ML-r2SCAN+rVV10 with HSE06 band edges gives Sm(0001) [P6_3/mmc] on an AgInS2(101) [I-42d] substrate (remark: this method failed a lab check; 4f levels left out) an electron Schottky barrier of -0.04 eV.

ML-r2SCAN+rVV10 with HSE06 band edges gives TaO2(100) [P4_2/mnm] on a LiAlSi(110) [F-43m] substrate (remark: this method failed a lab check) an electron Schottky barrier of 0.28 eV.

ML-r2SCAN+rVV10 with HSE06 band edges predicts that YAg(100) [Pm-3m] on a BN(0001) [P6_3/mmc] substrate (remark: this method failed a lab check) has an electron Schottky barrier of 1.24 eV.

ML-r2SCAN+rVV10 with HSE06 band edges gives Fd-3m Bi2Ir2O7(111) on Fm-3m K2Pt(111) (remark: this method failed a lab check) an electron Schottky barrier of 0.35 eV.

ML-r2SCAN+rVV10 with HSE06 band edges predicts that Fm-3m TiC(100) on R-3m Sb2Te2Se(0001) (remark: this method failed a lab check) has an electron Schottky barrier of -0.13 eV.

ML-r2SCAN+rVV10 with HSE06 band edges gives PtSn2(111) [Fm-3m] on a ZnS(110) [F-43m] substrate (remark: this method failed a lab check) an electron Schottky barrier of 1.66 eV.

ML-r2SCAN+rVV10 with HSE06 band edges gives Fd-3m Ti2C(100) on P42/mnm SnO2(110) (remark: this method failed a lab check) an electron Schottky barrier of -0.52 eV.

ML-r2SCAN+rVV10 with HSE06 band edges predicts that MnIr(112) [P4/mmm] on a Si2N2O(110) [Cmc2_1] substrate (remark: this method failed a lab check) has an electron Schottky barrier of 4.12 eV.

ML-r2SCAN+rVV10 with HSE06 band edges gives Cu(100) [Fm-3m] on a CdS(110) [F-43m] substrate (remark: this method failed a lab check) an electron Schottky barrier of 0.15 eV.

ML-r2SCAN+rVV10 with HSE06 band edges predicts that Fe(100) [Im-3m] on an OsAs2(101) [Pnnm] substrate (remark: this method failed a lab check) has an electron Schottky barrier of 0.64 eV.

ML-r2SCAN+rVV10 with HSE06 band edges gives Ag(111) [Fm-3m] on a SrCaSn(100) [Pnma] substrate, fit 2 (remark: this method failed a lab check) an electron Schottky barrier of 0.40 eV.

ML-r2SCAN+rVV10 with HSE06 band edges gives ScPd3(110) [Pm-3m] on a RbF(100) [Fm-3m] substrate (remark: this method failed a lab check) an electron Schottky barrier of 0.90 eV.

ML-r2SCAN+rVV10 with HSE06 band edges gives Fm-3m VN(100) on P4/nmm CaHCl(001) (remark: this method failed a lab check) an electron Schottky barrier of 1.24 eV.

ML-r2SCAN+rVV10 with HSE06 band edges gives MnAs(10-10) [P6_3/mmc] on a Ga2AsP(100) [P-4m2] [zincblende (110)] substrate (remark: this method failed a lab check) an electron Schottky barrier of 1.09 eV.

ML-r2SCAN+rVV10 with HSE06 band edges predicts that Fm-3m HfN(100) on F-43m ZnTe(100) (remark: this method failed a lab check) has an electron Schottky barrier of 0.67 eV.

ML-r2SCAN+rVV10 with HSE06 band edges gives Tl(10-10) [P6_3/mmc] on a Bi2Te3(0001) [R-3m] substrate (remark: this method failed a lab check) an electron Schottky barrier of -0.86 eV.

ML-r2SCAN+rVV10 with HSE06 band edges predicts that LiGa(110) [Fd-3m] on an InSe(0001) [R3m] substrate (remark: this method failed a lab check) has an electron Schottky barrier of -0.18 eV.

ML-r2SCAN+rVV10 with HSE06 band edges predicts that ZrTe3(001) [P2_1/m] on a Bi2Se3O10(100) [C2/c] substrate (remark: this method failed a lab check) has an electron Schottky barrier of 1.02 eV.

ML-r2SCAN+rVV10 with HSE06 band edges gives MoSi2(001) [I4/mmm] on a SrO(100) [Fm-3m] substrate, fit 2 (remark: this method failed a lab check) an electron Schottky barrier of 1.89 eV.

ML-r2SCAN+rVV10 with HSE06 band edges predicts that W(110) [Im-3m] on an InF3(0001) [R-3c] substrate (remark: this method failed a lab check) has an electron Schottky barrier of 0.66 eV.

ML-r2SCAN+rVV10 with HSE06 band edges predicts that VN(100) [Fm-3m] on an Al2AsP(100) [P-4m2] [zincblende (110)] substrate (remark: this method failed a lab check) has an electron Schottky barrier of 0.86 eV.

ML-r2SCAN+rVV10 with HSE06 band edges predicts that VN(100) [Fm-3m] on a TaRuSb(100) [F-43m] substrate (remark: this method failed a lab check) has an electron Schottky barrier of 0.51 eV.

ML-r2SCAN+rVV10 with HSE06 band edges predicts that CuSe2(010) [Pnnm] on a MgAl2Se4(0001) [R-3m] substrate (remark: this method failed a lab check) has an electron Schottky barrier of 1.54 eV.

ML-r2SCAN+rVV10 with HSE06 band edges predicts that TmTl(110) [Pm-3m] on a Th3Sb4(110) [I-43d] substrate (remark: this method failed a lab check; 4f levels left out) has an electron Schottky barrier of -0.25 eV.

ML-r2SCAN+rVV10 with HSE06 band edges gives Ag(111) [Fm-3m] on a CaSe(100) [Fm-3m] substrate (remark: this method failed a lab check) an electron Schottky barrier of 0.95 eV.

ML-r2SCAN+rVV10 with HSE06 band edges gives Fm-3m Cu(100) on Pmn21 Cu2MgSiS4(110) (remark: this method failed a lab check) an electron Schottky barrier of 1.68 eV.

ML-r2SCAN+rVV10 with HSE06 band edges predicts that Os(0001) [P6_3/mmc] on an Y2O3(110) [Ia-3] substrate (remark: this method failed a lab check) has an electron Schottky barrier of 2.24 eV.

ML-r2SCAN+rVV10 with HSE06 band edges gives Zr(0001) [P6_3/mmc] on a NaCl(100) [Fm-3m] substrate (remark: this method failed a lab check) an electron Schottky barrier of 1.25 eV.

ML-r2SCAN+rVV10 with HSE06 band edges predicts that Ti2O(0001) [P-3m1] on a RbLaS2(0001) [R-3m] substrate (remark: this method failed a lab check) has an electron Schottky barrier of 3.07 eV.

ML-r2SCAN+rVV10 with HSE06 band edges predicts that RuO2(110) [P4_2/mnm] on a CsPbCl3(100) [Pm-3m] substrate (remark: this method failed a lab check) has an electron Schottky barrier of 1.45 eV.

ML-r2SCAN+rVV10 with HSE06 band edges gives TbMg(100) [Pm-3m] on a BiOBr(001) [P4/nmm] substrate (remark: this method failed a lab check; 4f levels left out) an electron Schottky barrier of -0.47 eV.

ML-r2SCAN+rVV10 with HSE06 band edges predicts that Ti3AlC2(0001) [P6_3/mmc] on a BeS(110) [F-43m] substrate (remark: this method failed a lab check) has an electron Schottky barrier of 0.99 eV.